Task: estimate the ML-HSE06 result for F on O's site in InSiO3 [P-31m] (remark: further charges may be stable).
Answer: transition level above valence band (0/-1) 3.8 eV